Estimates, from a fitted model

Columns: ML-estimated bandgap [eV]; ML-estimated volume per atom [Å³ per atom]; ML-estimated melting point [K]
GaAuS$_2$ 2.32, 20.9, 1229
DyNaK$_2$Cl$_6$ 6.43, 28.5, 965
Cd$_{12}$Zn$_3$Te$_{11}$Se$_4$ 1.56, 30.7, 1321
As$_3$Br$_{4.85}$Cl$_{0.15}$O$_2$ 3.03, 27.6, 373
Rb2BaSnSe4 2.54, 33.8, 1196
CdAl$_4$As$_4$Se 2.22, 23.5, 1684
Na0.08Li0.92F 12.21, 8.70, 1007
Sc$_2$Te$_2$S 0.81, 26.1, 1642
Sn$_3$Mn$_2$Gd$_3$Cl$_3$O$_{10}$ 2.72, 15.28, 1563
Cu1.73Ag0.27ZnSnSe4 1.00, 23.3, 1089
NaMn₂TeS₆ 1.51, 22.1, 898
MnHf$_2$S$_2$N$_2$ 2.06, 16.29, 2111
RbPbBr$_{2.03}$Cl$_{0.97}$ 2.69, 34.6, 710
Mg$_{4.95}$Mn$_{0.05}$SeTe$_4$ 3.24, 31.2, 1432
KNd$_{0.03}$Sm$_{0.97}$GeSe$_4$ 2.19, 28.9, 1179
Bi$_2$Co$_4$O$_9$ 1.08, 11.91, 1486
NiK$_2$Ge$_3$Se$_8$ 1.66, 27.2, 891
W$_2$TiSrO$_9$ 3.17, 13.49, 1511
triclinic PtK$_4$As$_2$S$_8$ (P-1) 1.67, 26.1, 875
Ge$_{0.9}$Sn$_{0.1}$Se 1.08, 23.9, 786
Fe$_4$Na$_2$S$_4$O$_{19}$ 2.49, 12.04, 1024
BeZrN$_2$ 2.74, 10.25, 2472
Ti$_{0.96}$Hf$_{0.04}$Se$_2$ 0.07, 21.8, 1414
AgMg$_3$Zr$_3$F$_{20}$ 3.75, 13.98, 1178
Cd$_{0.99}$Bi$_{0.01}$O 2.47, 13.03, 1619
K$_2$ZnTe$_6$Sn$_2$ 1.06, 35.2, 818
PtMgNd$_2$O$_6$ 2.49, 12.14, 2118
orthorhombic Sm$_4$Se$_{2.85}$Mo$_{0.15}$O$_4$ (Amm2) 1.69, 19.07, 1860
Zn$_3$In$_{0.5}$Al$_{1.5}$S$_6$ 3.59, 20.9, 1475
Ba0.03Sr0.97Sc2O4 5.43, 12.72, 2378
Ag$_{0.96}$Na$_{0.04}$AlSe$_2$ 2.62, 24.0, 1214
tetragonal Hf$_{0.85}$Te$_{0.15}$O$_2$ (P4$_2$/mnm) 4.44, 12.33, 2218